- Pd-Nb-In compound Pd2NbIn (P4/mmm), Pd_i diffusion, path: the easiest: ML-r2SCAN on a learned potential's paths migration barrier E_m 0.25 eV
- Ru3Bi4AgZnBa3 (Pmmm): ML-r2SCAN+rVV10 plasma energy ħω_p 2.89 eV